Machine-learning estimates, not calculations

[ML-predicted r²SCAN+rVV10] Ta2C(0001) (P-3m1) on a Mg4Ta2O9(0001) (P-3c1) substrate (remark: this method failed a lab check: work of separation): interface separation energy = 2.54 J/m²
[ML-predicted r²SCAN+rVV10] P63/mmc Ti3Al(10-10) on F-43m SiC(110) (remark: this method failed a lab check: work of separation): interface separation energy = 3.94 J/m²
[ML-predicted r²SCAN+rVV10] Pt(100) (Fm-3m) on a LiOH(001) (P4/nmm) substrate (remark: this method failed a lab check: work of separation): interface separation energy = 0.45 J/m²
[ML-predicted r²SCAN+rVV10] YSi2(10-11) (P6/mmm) on a BaO(100) (Fm-3m) substrate (remark: this method failed a lab check: work of separation): interface separation energy = 0.9 J/m²